Machine-learning estimates, not calculations

compound & symmetry & system & method & result \\
\hline
zincblende ZnS & - & In$_\text{Zn}$-F$_\text{S}$ associate & ML-predicted HSE06 & association energy for neutral pair from neutral constituents (energy released on pairing) 2.09 eV \\
monoclinic ZrO$_{2}$ & - & Sr$_\text{Zr}$-Mn$_\text{Zr}$ associate & ML-estimated HSE06 & association energy for Mn$_\text{Zr}^{+1}$ + Sr$_\text{Zr}^{-2}$ → (Mn$_\text{Zr}$–Sr$_\text{Zr}$)$^{-1}$ (energy released on pairing) 0.9 eV \\
diamond cubic Si & - & vanadium interstitial complexed with a substitutional carbon impurity & estimated HSE06 & association energy for Fermi energy at the conduction band edge (energy released on pairing) 0.26 eV \\
2H-MoS$_{2}$ & P6$_{3}$/mmc, hexagonal & F$_\text{i}$-Sn$_\text{Mo}$ associate & ML-HSE06 & association energy for Sn$_\text{Mo}^{0}$ + F$_\text{i}^{-1}$ → (Sn$_\text{Mo}$–F$_\text{i}$)$^{-1}$ (energy released on pairing) 0.2 eV \\
A-type La$_{2}$O$_{3}$ & - & Li$_\text{i}$-H$_\text{i}$ associate & estimated HSE06 & association energy for H$_\text{i}^{-1}$ + Li$_\text{i}^{-1}$ → (H$_\text{i}$–Li$_\text{i}$)$^{-2}$ (energy released on pairing) 0.01 eV \\
β-Ga2O3 & C2/m & Cl on O's site next to Mo on Ga's site & surrogate HSE06 & association energy for Cl$_\text{O}^{+1}$ + Mo$_\text{Ga}^{+3}$ → (Cl$_\text{O}$–Mo$_\text{Ga}$)$^{+4}$ (energy released on pairing) -1.36 eV \\
sinoite (Si$_{2}$N$_{2}$O) & - & F$_\text{O}$-As$_\text{Si}$ associate & ML-estimated HSE06 & association energy for Fermi energy at the conduction band edge (energy released on pairing) 0.39 eV \\
cuprite (Cu$_{2}$O) & - & K$_\text{i}$-Y$_\text{Cu}$ associate & ML-predicted HSE06 & association energy for Y$_\text{Cu}^{0}$ + K$_\text{i}^{+1}$ → (Y$_\text{Cu}$–K$_\text{i}$)$^{+1}$ (energy released on pairing) 0.15 eV \\
monoclinic HfO$_{2}$ & P2$_{1}$/c, monoclinic & Si$_\text{Hf}$-B$_\text{Hf}$ associate & ML-estimated HSE06 & association energy for B$_\text{Hf}^{-1}$ + Si$_\text{Hf}^{0}$ → (B$_\text{Hf}$–Si$_\text{Hf}$)$^{-1}$ (energy released on pairing) 0.91 eV \\
wurtzite GaN & P6$_{3}$mc, hexagonal & Cu$_\text{i}$-C$_\text{Ga}$ associate & ML-predicted HSE06 & association energy for neutral pair from neutral constituents (energy released on pairing) 2.98 eV \\
sapphire (Al$_{2}$O$_{3}$) & - & Nb$_\text{Al}$-Cl$_\text{O}$ associate & ML-estimated HSE06 & association energy for Cl$_\text{O}^{-1}$ + Nb$_\text{Al}^{-1}$ → (Cl$_\text{O}$–Nb$_\text{Al}$)$^{-2}$ (energy released on pairing) 1.81 eV \\
wurtzite AlN & P6$_{3}$mc, hexagonal & Cd$_\text{Al}$-Be$_\text{Al}$ associate & surrogate HSE06 & association energy for neutral pair from neutral constituents (energy released on pairing) 0.31 eV \\
indium gallium zinc oxide InGaZnO$_{4}$ & P2/m, monoclinic & Sn$_\text{In}$-Si$_\text{In}$ associate, chemically ordered alloy & ML-estimated HSE06 & association energy for Si$_\text{In}^{+1}$ + Sn$_\text{In}^{+1}$ → (Si$_\text{In}$–Sn$_\text{In}$)$^{+2}$ (energy released on pairing) -0.28 eV \\
zincblende InP & - & Nb$_\text{In}$-As$_\text{In}$ associate & estimated HSE06 & association energy for As$_\text{In}^{0}$ + Nb$_\text{In}^{+1}$ → (As$_\text{In}$–Nb$_\text{In}$)$^{+1}$ (energy released on pairing) 0.36 eV \\
beta-Si3N4 & P63/m & Cd on Si's site next to a vacancy of N & ML-estimated HSE06 & association energy for Cd$_\text{Si}^{-2}$ + Vac$_\text{N}^{-1}$ → (Cd$_\text{Si}$–Vac$_\text{N}$)$^{-3}$ (energy released on pairing) 0.38 eV \\
hafnon (HfSiO$_{4}$) & - & Hf$_\text{i}$-Sn$_\text{Hf}$ associate & surrogate HSE06 & association energy for Sn$_\text{Hf}^{-2}$ + Hf$_\text{i}^{0}$ → (Sn$_\text{Hf}$–Hf$_\text{i}$)$^{-2}$ (energy released on pairing) 2.09 eV \\
3C-SiC & F-43m & As on Si's site next to Co on Si's site & ML-HSE06 & association energy for Fermi energy at mid-gap (energy released on pairing) 0.27 eV \\
low quartz (SiO$_{2}$) & - & Sr$_\text{Si}$-Br$_\text{O}$ associate & estimated HSE06 & association energy for Fermi energy at mid-gap (energy released on pairing) 3.47 eV \\
wurtzite ZnO & - & Lu$_\text{Zn}$-Ag$_\text{Zn}$ associate & ML-HSE06 & association energy for neutral pair from neutral constituents (energy released on pairing) 1.95 eV \\
zinc-blende SiGe & F-43m & Bi on Si's site next to interstitial Be, an ordered alloy & estimated HSE06 & association energy for Bi$_\text{Si}^{-1}$ + Be$_\text{i}^{0}$ → (Bi$_\text{Si}$–Be$_\text{i}$)$^{-1}$ (energy released on pairing) 0.37 eV \\
h-BN & P6$_{3}$/mmc, hexagonal & Y$_\text{B}$-C$_\text{B}$ associate & ML-predicted HSE06 & association energy for C$_\text{B}^{0}$ + Y$_\text{B}^{0}$ → (C$_\text{B}$–Y$_\text{B}$)$^{0}$ (energy released on pairing) 0.76 eV \\
HfZrO4 & Pc & Si on Hf's site next to interstitial Mn, an ordered alloy & ML-predicted HSE06 & association energy for Si$_\text{Hf}^{0}$ + Mn$_\text{i}^{+4}$ → (Si$_\text{Hf}$–Mn$_\text{i}$)$^{+4}$ (energy released on pairing) 1.96 eV \\
cubic Y$_{2}$O$_{3}$ & - & P$_\text{O}$-N$_\text{O}$ associate & estimated HSE06 & association energy for Fermi energy at the conduction band edge (energy released on pairing) -0.1 eV \\
zincblende GaSb & - & Li$_\text{Ga}$-Ga$_\text{Sb}$ associate & estimated HSE06 & association energy for neutral pair from neutral constituents (energy released on pairing) 0.52 eV \\